Si0.43B0.21Sr0.2Ti0.16O1.23N0.31 glass | ML-r2SCAN+rVV10 (remark: a learned potential made the glass) | mass density (ρ) 3.11 g/cm³
glassy Co54B36Zr10 | ML-r2SCAN (remark: a learned potential made the glass) | mass density (ρ) 7.59 g/cm³
La2O3-SiO2-MgO glass (molar ratio 38.9:54.2:6.9) | ML-r2SCAN+rVV10 (remark: a learned potential made the glass) | mass density (ρ) 4.97 g/cm³
SiO2-La2O3 glass (molar ratio 88.3:11.7) | ML-r2SCAN+rVV10 (remark: a learned potential made the glass) | mass density (ρ) 3.23 g/cm³
Si0.91Al0.09O1.15N0.54 glass | ML-r2SCAN+rVV10 (remark: a learned potential made the glass) | mass density (ρ) 2.60 g/cm³
SnO2-In2O3-ZnO-TiO2 glass (molar ratio 50.6:23.5:16:9.9) | ML-r2SCAN+rVV10 (remark: a learned potential made the glass) | mass density (ρ) 6.45 g/cm³
amorphous Mo67Hf25Ti5La3 oxide | ML-r2SCAN+rVV10 (remark: a learned potential made the glass) | mass density (ρ) 5.54 g/cm³
TiO2-Nb2O5-La2O3 glass (molar ratio 87:9.6:3.4) | ML-r2SCAN+rVV10 (remark: a learned potential made the glass) | mass density (ρ) 4.28 g/cm³